crystal & space group & method & absorptance averaged over the solar spectrum in the opaque limit [%] \\
\hline
In2Ag3NiCa3 & Amm2 & ML-r²SCAN & 30.0 \\
Ni6MnGe & P4/mmm & ML-r²SCAN & 35.5 \\